Surrogate-model predictions

Formula; Space group; Case; Functional; Remark; Result
wurtzite gallium nitride; #186; Hf-for-Ga substitution adjacent to a K-for-Ga substitution; estimated HSE; shallow levels aren't counted; ε(+/0) − E_v 0.75 eV
β-gallium oxide; #12; As-for-Ga substitution adjacent to a F interstitial defect; ML-predicted HSE; shallow levels aren't counted; ε(+/−) − E_v 3.23 eV
hexagonal boron nitride; -; W-for-B substitution adjacent to an Y-for-B substitution; surrogate HSE; shallow levels aren't counted; acceptor ionization energy (0/−) 4.58 eV
zinc blende Si0.5Ge0.5; -; Lu-for-Ge substitution adjacent to a Sn-for-Ge substitution, an ordered alloy; estimated HSE; shallow levels aren't counted; acceptor ionization energy (0/−) 0.31 eV
wurtzite BeO; P63mc; vacancy of O next to interstitial Fe; ML-predicted HSE; shallow levels aren't counted; ε(3+/2+) − E_v 2.1 eV
2H-molybdenum disulfide; #194; O-for-S substitution adjacent to a vanadium interstitial defect; estimated HSE; shallow levels aren't counted; ε(+/0) − E_v 1.2 eV
4H-silicon carbide; #186; F-for-Si substitution adjacent to a P-for-Si substitution; ML-estimated HSE; shallow levels aren't counted; ε(+/0) − E_v 1.71 eV
corundum (alumina); -; Cl-for-O substitution adjacent to an O interstitial; ML-estimated HSE; shallow levels aren't counted; ε(2+/+) − E_v 0.76 eV